Estimates for ideal, clean interfaces

## Mo3Si (100) (Pm-3n)/LaSe (100) (Fm-3m)
ML-predicted r2SCAN+rVV10 results
work of interfacial separation: 1.98 J/m²